Surrogate-model predictions

With ML-predicted HSE06, we obtain for a complex of the C-on-Hf substitution and In on the Hf sublattice at nearest-neighbour separation in monoclinic HfO2 (remark: shallow levels aren't counted) a transition level above valence band (-3/-5) of 5.24 eV.